Surrogate-model predictions

Pmmn Ag3Sn(021) on Pm-3m RuAl(110) by surrogate r²SCAN+rVV10 -> work of separation 2.69 J/m²
Pbcn Mo2C(101) grown on P4/mbm YB4(100) by surrogate r²SCAN+rVV10 -> work of separation 3.76 J/m²
P-6m2 WC(10-11) grown on Fm-3m Al(111) by surrogate r²SCAN+rVV10 -> work of separation 3.89 J/m²
Pnma NaMgF3(010) grown on R-3 BaSnF6(10-10) by surrogate r²SCAN+rVV10 -> work of separation 0.6 J/m²
Pm-3m ZrIr3(110) grown on Pmc21 AlGaN2(100) [wurtzite (11-20)] by surrogate r²SCAN+rVV10 (remark: this method failed a lab check: work of separation) -> work of separation 2.76 J/m²
Pm-3m YbHg(111) grown on Fm-3m NiSi2(111) by surrogate r²SCAN+rVV10 -> work of separation 2.04 J/m²
Fm-3m Cu(111) grown on Fm-3m ThN(111) by surrogate r²SCAN+rVV10 -> work of separation 3.18 J/m²
Pm-3m TbMg(100) grown on R-3m Sr3P2O8(0001) by surrogate r²SCAN+rVV10 (remark: this method failed a lab check: work of separation) -> work of separation 1.19 J/m²
Cmcm HfTe5(010) grown on P63/mmc TaS2(0001) by surrogate r²SCAN+rVV10 -> work of separation 0.27 J/m²
P2/c ScNbO4(110) grown on F-43m SiC(110) by surrogate r²SCAN+rVV10 -> work of separation 2.18 J/m²
Pm-3m Ca3SnO(100) grown on Fm-3m PbTe(110) by surrogate r²SCAN+rVV10 -> work of separation 0.75 J/m²
Fm-3m BaF2(111) grown on P-3m1 HfS2(0001) by surrogate r²SCAN+rVV10 -> work of separation 0.24 J/m²
Im-3m W(111) grown on I4/mmm KrF2(101) by surrogate r²SCAN+rVV10 (remark: this method failed a lab check: work of separation) -> work of separation 5.42 J/m²
Fm-3m NdTe(100) grown on F-43m GaN(100) by surrogate r²SCAN+rVV10 (remark: this method failed a lab check: work of separation) -> work of separation 2.75 J/m²
P-3m1 ZrTe2(0001) grown on Fm-3m Au(111) by surrogate r²SCAN+rVV10 -> work of separation 0.79 J/m²
Im-3m Fe(110) grown on I-42d CdSiAs2(110) by surrogate r²SCAN+rVV10 (remark: this method failed a lab check: work of separation) -> work of separation 2.4 J/m²
Cr(110) on NbC(110) (rock salt structure) by surrogate r²SCAN+rVV10 (remark: this method has passed no lab check, and failed one on pairs that react) -> work of separation 4.35 J/m²
Pnma SrSnO3(010) grown on R-3m Sr3V2O8(01-12) by surrogate r²SCAN+rVV10 -> work of separation 1.19 J/m²
Au(001) bonded to HfGeO4(112) by surrogate r²SCAN+rVV10 (remark: this method failed a lab check: a work of adhesion's change between two substrates) -> work of separation 1.04 J/m²
Pm-3n Mo3Si(100) grown on Fm-3m Cs2TeBr6(100) by surrogate r²SCAN+rVV10 (remark: this method failed a lab check: work of separation) -> work of separation 0.57 J/m²
Mo(110) on Ta-ended TaB2(0001) (aluminium diboride structure) by surrogate r²SCAN+rVV10 (remark: this method has passed no lab check, and failed one on pairs that react) -> work of separation 5.61 J/m²
Pna21 CdP2(100) grown on P-43m Cu3VS4(110) by surrogate r²SCAN+rVV10 -> work of separation 0.88 J/m²
P4/mbm YB4(001) on Fm-3m SrO(100) by surrogate r²SCAN+rVV10 (remark: this method failed a lab check: work of separation) -> work of separation 2.73 J/m²
Pm-3n Nb3Au(100) grown on C2/m TaSb2(20-1) by surrogate r²SCAN+rVV10 -> work of separation 2.66 J/m²